Machine-learned estimates follow: all values approximate what the named method would give, and none is a calculation or measurement. Some random noise has been added.

For reference, the estimated r2SCAN interface segregation energy (lowest-energy interface site minus semiconductor bulk site) for H at an interstitial site at an interface site in the Ta (bcc)/Si(001) stack (remark: an idealized interface) is about -1.85 eV.
Result for a complex of the Pd_i defect and interstitial Au at nearest-neighbour separation in quartz-type GeO2 (remark: all defects neutral), estimated HSE06 level, defect-defect binding energy: 2.53 eV.
In the case of Pt(111) on Pt-ended PtCoO2(0001) (delafossite structure) with a sheet density of 6.3e14 N atoms per cm² where the two meet (remark: not checked against measurements), the work of separation (relaxed, with the impurity staying on whichever surface gives the lower energy) from estimated r2SCAN is 2.31 J/m².
Result for an extra Cr atom between lattice sites with interstitial Zr as its nearest neighbour in SiGe (F-43m), estimated HSE06 level, neutral-pair binding energy (positive when the pair is more stable than its separate neutral parts): 1.18 eV.
[estimated HSE06] The pair binding energy (energy of the isolated neutral defects minus that of the neutral pair) for one N atom in an interstitial position paired with the F_Si substitutional defect at nearest-neighbour distance in SiGe (F-43m) is about 2.3 eV.
For the amorphous Dy2O3/SiGe(001) heterointerface hosting S occupying one Si site (remark: an idealized interface; a learned potential made the glass), the segregation energy (best interface site versus semiconductor bulk, negative values favour pile-up) at the estimated r2SCAN level of theory is -1.15 eV.
The estimated r2SCAN segregation energy for Bi occupying one Si site at the SiGe(001) face beneath a layer of V5Si3 (remark: an idealized interface) is -1.2 eV.
